Estimates, from a fitted model

# ML-estimated a lattice parameter [Å]; ML-estimated energy of formation [eV/atom]; ML-estimated Debye temperature [kelvin]
CaEu2NiO5 (P4/mbm), 6.34 -2.9 391
C2K2O2Sr (R3c), 7.19 -1.4 259
DySn4Te7 (P-3m1), 5.247 -0.50 168
Mn0.12Co0.88Sb2O4 (P42/mbc), 8.87 -1.5 250
F6GaLiSm (P6322), 6.022 -3.5 351
Sm2TlGa (P63/mmc), 4.769 -0.58 201
BDyPd2 (Fm-3m), 6.82 -0.75 254
CsF4Tb (Fm-3m), 7.16 -4.0 242
La0.02Nd0.98Cu1.06Sb2 (P4/nmm), 4.324 -0.77 227
Gd0.3Ni3Y0.7 (R-3m), 5.123 -0.38 341
Nb4.62Pt0.15Cr4 (I4/m), 6.34 -0.04 403
CeP2 (I41/amd), 6.036 -1.2 341
CdMoO4V (Fd-3m), 9.10 -2.0 380
EuCu0.25PAu0.75 (P63/mmc), 4.327 -1.0 237
HfRbRhS4 (P-3m1), 6.92 -1.3 223
Cl12MnSc7 (R-3), 11.29 -2.1 286